ML-r²SCAN shifted to the HSE06 gap gives MgAlF5 (P212121) an index of refraction at 589 nm of 1.38.

ML-r²SCAN shifted to the HSE06 gap predicts that Rb4SeF10 (C2/m) has an index of refraction at 589 nm of 1.51.

ML-r²SCAN+U shifted to the HSE06 gap gives Ba2YGaO5 (P21/c) an index of refraction at 589 nm of 1.93.

ML-r²SCAN+U shifted to the HSE06 gap gives PrLuMnO4 (P21) an index of refraction at 589 nm of 2.07.

ML-r²SCAN shifted to the HSE06 gap gives Bi2SnO5 (Cmc21) an index of refraction at 589 nm of 2.26.

ML-r²SCAN+rVV10 shifted to the HSE06 gap gives C14H15YBCl4NO2 (P-1) an index of refraction at 589 nm of 1.82.

ML-r²SCAN+rVV10 shifted to the HSE06 gap predicts that Ge13H9BrFNbO (Cc) has an index of refraction at 589 nm of 3.36.

ML-r²SCAN+U shifted to the HSE06 gap predicts that manganese niobate (MnNb2O6) (C2/m) has an index of refraction at 589 nm of 2.23.

ML-r²SCAN shifted to the HSE06 gap predicts that Mg4P2O (I4/mmm) has an index of refraction at 589 nm of 2.89.

ML-r²SCAN shifted to the HSE06 gap + SOC gives HgAl2Te4 (I-4) an index of refraction at 589 nm of 3.40.

ML-r²SCAN+rVV10 shifted to the HSE06 gap predicts that SrAgTeBr (R-3m) has an index of refraction at 589 nm of 2.52.

ML-r²SCAN shifted to the HSE06 gap predicts that Cd5At2O12 (P1) has an index of refraction at 589 nm of 2.46.

ML-r²SCAN shifted to the HSE06 gap gives rubidium tetraperoxotantalate (Rb3Ta(O2)4) (P-4m2) an index of refraction at 589 nm of 1.67.

ML-r²SCAN+rVV10 shifted to the HSE06 gap gives ZrAs2Se7 (P-4) an index of refraction at 589 nm of 3.48.

ML-r²SCAN shifted to the HSE06 gap gives Mg4BeSi5F30 (R-3) an index of refraction at 589 nm of 1.36.

ML-r²SCAN+rVV10 shifted to the HSE06 gap gives ZnOsCl6 (C2/m) an index of refraction at 589 nm of 2.28.

ML-r²SCAN+U shifted to the HSE06 gap predicts that Sc6MoSO12 (R-3) has an index of refraction at 589 nm of 2.26.

ML-r²SCAN shifted to the HSE06 gap predicts that CsKSr3Y2As4O15 (Cm) has an index of refraction at 589 nm of 1.81.

ML-r²SCAN+U shifted to the HSE06 gap predicts that Sr3V2Zn3Pd4O18 (P-1) has an index of refraction at 589 nm of 2.65.

ML-r²SCAN shifted to the HSE06 gap gives KPr(CrO4)2 (P-1) an index of refraction at 589 nm of 2.09.

ML-r²SCAN shifted to the HSE06 gap gives Tl3TaF8 (P63mc) an index of refraction at 589 nm of 1.78.

ML-r²SCAN shifted to the HSE06 gap predicts that SrYIO6 (P-31c) has an index of refraction at 589 nm of 1.80.

ML-r²SCAN+rVV10 shifted to the HSE06 gap predicts that TePo (P1) has an index of refraction at 589 nm of 4.97.

ML-r²SCAN+U+rVV10 shifted to the HSE06 gap predicts that Cs3NaMnCl6 (R-3c) has an index of refraction at 589 nm of 1.68.